Surrogate-model predictions

## NbRu(101) [P4/mmm] on an AlTi4N3(0001) [P63/mmc] substrate
ML-r2SCAN+rVV10 results
ideal work of separation (W_sep): 4.9 J m⁻²

## P-6m2 TaN(10-11) on P4/mbm V3B2(110)
ML-r2SCAN+rVV10 results
ideal work of separation (W_sep): 5.9 J m⁻²

## I-43d Bi4Si3O12(110) on Fm-3m Na2Te(110)
ML-r2SCAN+rVV10 results
ideal work of separation (W_sep): 0.8 J m⁻²

## Si(111) [Fd-3m] on a BAs(111)A [F-43m] substrate
ML-r2SCAN+rVV10 results
ideal work of separation (W_sep): 2.5 J m⁻²